Compound  Symmetry  Case  Method  Remark  Defect's formation energy in mid-gap, under the growth that favours it [eV]
Cd2RuCl6  Pnnm  interstitial Ga  an ML model of the study of a defect (r2SCAN+rVV10, against HSE06's band edges)  further charges may be stable  3.16